compound & space group & case & theory & remark & (+/0) charge transition level above the VBM [eV] \\
\hline
orthorhombic ordered Mg$_{0.25}$Cd$_{0.75}$Te & Amm2 & chromium dopant on a magnesium site & ML-r²SCAN+rVV10 with HSE06 band edges & further charges may be stable & 0.34 \\
BaZrO3 & Pm-3m & Fe on Zr's site & ML-HSE & further charges may be stable & 0.83 \\